Surrogate-model predictions

Calculations on the PtSi(011) [Pnma]/HfSi2(001) [Cmcm] interface with ML-estimated r2SCAN+rVV10 yield a separation work of 2.15 J m⁻².